Predictions of a model fitted to DFT:

1. C4H4N4Cl2 (P-6), temperature: 300: ML-r2SCAN+rVV10 mean lattice thermal conductivity with one isotope of each element at 300 K by the Boltzmann equation in r2SCAN 1.94 W/(m K)